Crystal & Symmetry & Theory & Remark & Result \\
\hline
crystalline Ti$_3$Nb/a-Al$_2$O$_3$ interface, interfacial oxygen 4.5 nm⁻² & - & ML-r²SCAN & a learned potential made the glass & work of separation W$_{sep}$ without relaxation 2.89 J m⁻² \\
V(110)/single-layer BiOCl & - & ML-r2SCAN+rVV10 with HSE06 band edges & this method failed a lab check & E$_c$ − E$_F$ at the interface -0.06 eV \\
Pd$_5$B$_2$/4H-SiC(0001) interface & - & ML-r2SCAN with HSE06 band edges & this method failed a lab check & E$_c$ − E$_F$ at the interface 1.51 eV \\
triclinic B$_3$As$_2$H$_{12}$N & P1, no. 1 & ML-r2SCAN+rVV10 & - & predicted electronic band gap 4.95 eV \\